These calculated values have been blurred a little, so none is exact

At the approximate r2SCAN meta-GGA level, N migration by the interstitial mechanism in HfO2 (P21/c) (monoclinic, charge +3) shows a migration barrier (within the (1 0 0) plane) of 1.81 eV.